These calculated values have been blurred a little, so none is exact.

Checked the approximate r2SCAN+rVV10 with HSE06 band edges barrier height for electrons going from PtS2 to SnS for SnS on PtS2 and got 0.93 eV.
Method: approximate r2SCAN+rVV10 with HSE06 band edges; property: barrier height for electrons going from KPrTe2 to BaSe; structure: Fm-3m BaSe(100) on R-3m KPrTe2(10-14) (remark: 4f levels left out); value: 0.67 eV.
For the relative energy (Ge site in the 2nd atomic layer of Si0.75Ge0.25 vs. main interface site) of an interfacial Be_Ge or Be_Si defect in the Si0.75Ge0.25/Si(110) heterostructure (1.19×10¹⁴ cm⁻²) (remark: the alloy is an ordered stand-in), approximate r2SCAN yields 0.03 eV.
At the approximate r2SCAN level, the E_bind of the vacancy-impurity complex (attractive if > 0) for migration of the Ta_Ir–v_Ir pair in iridium (Ir) is about -0.1 eV.
For Hf migration by the interstitial mechanism in InP (F-43m, zinc-blende, charge +2), the approximate HSE06 ΔE_m for 3D migration is 1.27 eV.
Using approximate r2SCAN (Ansatz, on VASP's structure), we find that the Φ_Bn shift for Ga_Si at the a-Ti0.33Si0.67/Si contact (sample 4, plane 1, site 3, neighbours: 1 Ti, 3 Si) is about 0.31 eV.
The value we adopt for the approximate HSE06 E_bind (energy released on pairing) for Fermi level at the conduction band minimum of the v_Ga–Mg_Ga pair in monoclinic gallium oxide (remark: Mg_Ga–v_Ga(-4) may not be converged; Mg_Ga–v_Ga can rearrange into a lower defect; v_Ga can rearrange into a lower defect) is about -1.1 eV.
Result for migration of the Ta_Ir–v_Ir pair in iridium (Ir), approximate r2SCAN level, single-vacancy formation energy: 1.88 eV.
In the case of interstitial titanium (Ti_i) diffusion in hafnium oxide (HfO2) (Pca2_1, polar orthorhombic, charge state +2, unpaired electrons: 2) (remark: r2SCAN's barrier changed by +0.40 eV from the smaller supercell to the larger, so it may not be converged in the cell's size; If the spin changes on the way, to 0 unpaired electrons, the barrier in r2SCAN could be as low as 2.57 eV), the three-dimensional diffusion barrier (upper limit) from approximate r2SCAN is 3.65 eV.
Within approximate HSE06, the metastable E(−3/−2) - E_VBM for C on Al's site next to C on O's site in α-Al2O3 (R-3c) (remark: a level of C_Al–C_O may be missing) comes to 5.4 eV.
